Machine-learning estimates, not calculations

We ran ML-predicted r2SCAN+rVV10 on the orthorhombic YGe$_3$(010)/tetragonal SrMoO$_4$(001) interface (remark: this method failed a lab check: work of separation) and found that its work of separation is 1.46 J/m². We ran ML-predicted r2SCAN+rVV10 on ZnO(11$\bar{2}$0) with a Cu$_3$Au(111) overlayer (remark: this method failed a lab check: a work of adhesion's change between two substrates) and found that its work of separation is 1.33 J/m². When the orthorhombic MoP$_2$(010)/CuAu-I-type MnPt(101) interface is calculated with ML-predicted r2SCAN+rVV10, the work of separation is 2.31 J/m². We ran ML-predicted r2SCAN+rVV10 on the hexagonal Hf(0001)/tetragonal Ni$_2$B(211) interface and found that its work of separation is 5.1 J/m². When the hexagonal Cd(10$\bar{1}$1)/2H delafossite AgAlO$_2$(10$\bar{1}$0) interface is calculated with ML-predicted r2SCAN+rVV10 (remark: this method failed a lab check: work of separation), the work of separation is 0.89 J/m². We ran ML-predicted r2SCAN+rVV10 on the tetragonal ZrH$_2$(112)/tetragonal Nb$_3$Si$_2$(100) interface and found that its work of separation is 2.93 J/m². When the cubic TmAu(100)/rhombohedral Sr$_3$P$_2$O$_8$(01$\bar{1}$2) interface is calculated with ML-predicted r2SCAN+rVV10 (remark: this method failed a lab check: work of separation), the work of separation is 1.2 J/m². When the rhombohedral Bi$_2$Te$_2$Se(0001)/hexagonal AlN(11$\bar{2}$0) interface is calculated with ML-predicted r2SCAN+rVV10, the work of separation is 0.46 J/m².